# Predictions of a model fitted to DFT for materials that may not exist

Calculations on V_Be in Zn3BeTe4 (space group P-43m, No. 215) (at the allowed chemical potentials that minimize its formation energy) with ML-r2SCAN+rVV10 with HSE06 band edges (remark: further charges may be stable) yield a formation energy with Fermi level in mid gap of -0.30 eV.